BaNaAuGeSe4 in P1, at 300 K
functional: ML-r2SCAN+rVV10
four phonon percent of heat carrying phonons scattering: 17

Ac2Ce3GdS12Tl6 in P1, triclinic, temperature: 300 K
functional: ML-r2SCAN+rVV10
four phonon percent of heat carrying phonons scattering: 17